Machine-learning estimates (not calculations):

compound & method & remark & CBM of β-Al0.25In0.5Ga1.25O3 relative to β-Ga2O3 [eV] \\
\hline
β-Ga2O3/β-Al0.25In0.5Ga1.25O3 on β-Al0.25Ga1.75O3(010) & an ML model of a dielectric-dependent hybrid with spin–orbit coupling & this method failed a lab check & -0.34 \\